ML estimates for possibly hypothetical materials.

We ran ML-DFT (r2SCAN) on Ge1 O5 Rh2 (Pnnm) and found that its C11 is 301 GPa.

We ran ML-DFT (r2SCAN) on Cr3 Cu1 O8 (C2/m) and found that its magnetic polarization J is 0.171 T.

We ran ML-r²SCAN+rVV10 on Nb2Te5 (P-3m1) and found that its lowest plasmon energy ħω_pl is 18.7 eV.

When Ni1 Pd1 Rh1 Sc1 (Pmmm) is calculated with ML-DFT (r2SCAN), the unscreened free-carrier plasma energy ħω_p is 4.99 eV.

We ran ML-hybrid DFT (HSE06) on RbDyO2 (Fd-3m) (remark: 4f levels left out) and found that its estimated min. direct gap is 5.04 eV.

When Hf3 O6 Rh1 (P6_322) is calculated with ML-DFT (r2SCAN), the modulus of elasticity in tension is 214 GPa.

We ran ML-r²SCAN+rVV10 on Cs2 Pd3 Se4 (Fddd) and found that its mean vibrational frequency is 129 1/cm.

We ran ML-DD-r²SCANH with spin-orbit coupling on PdPuCl6 (C2/m) and found that its energy by which the lowest direct gap exceeds the band gap with the DD-r2SCANH functional is 0.027 eV.

When Ge3Rh2Pd (Pmmm) is calculated with ML-DFT (r2SCAN), the interband ε2 at 0.5 eV is 29.8.

When TaNb4Mn4P4 (I4/m) is calculated with ML-DFT (r2SCAN), the luminous transmittance of a 10 nm thick film is 19.9 %.

When Al1 Ir1 Sr2 Y2 (C2) is calculated with ML-DFT (r2SCAN), the atomisation energy per atom is 4.16 eV per atom.

We ran ML-r²SCAN with HSE06 band edges on a ZrNi2Ga contact to ZnO(10-10) (remark: this method failed a lab check) and found that its p-type Schottky barrier height is 2.83 eV.

We ran ML-DFT (r2SCAN) on CaSnWO6 (P1) (at 300 K) and found that its median τph (heat carriers) is 10.6 ps.

When the point defect Pm(Sr) in ordered Sr0.75Ca0.25O (Cmmm) (optimal growth conditions for forming the defect) is calculated with ML-r²SCAN with HSE06 band edges (remark: further charges may be stable), the formation energy E_f of the defect with charge 0 for a Fermi level at the top of the valence band is 0.64 eV.

When BaLiAs (P63/mmc) (at 300 K) is calculated with ML-r²SCAN+rVV10, the lattice thermal conductivity at a grain size of 100 nm is 2.67 W/m-K.

We ran ML-r²SCAN+rVV10 shifted to the HSE06 gap on Na2 Si1 Te4 Zn1 (I-42m) and found that its direct absorption edge (α = 1 μm⁻¹) is 2.09 eV.